Formula & Method & Remark & Result \\
\hline
Cs$_2$SnCl$_6$(111) [Fm$\bar{3}$m] with a PbSe(111) [Fm$\bar{3}$m] overlayer & ML-r2SCAN+rVV10 with HSE06 band edges & - & barrier height for holes going from PbSe to Cs$_2$SnCl$_6$ 3.65 eV \\
amorphous SbTeS (atomic ratio Sb:Te:S = 20:50:30) & ML-r2SCAN with HSE06's shift & a learned potential made the glass; this method failed a lab check & predicted E$_{Tauc}$ 0.70 eV \\
Pt(111) on RuB2(210) (ruthenium diboride structure) & ML-r2SCAN+rVV10 & this method failed a lab check & work of separation W$_{sep}$ 3.87 J/m^2 \\
AgAlSe$_2$(101) [I$\bar{4}$2d] on top of TbPO$_4$(100) [I4$_1$/amd] & ML-r2SCAN+rVV10 & this method failed a lab check & work of separation W$_{sep}$ 0.70 J/m^2 \\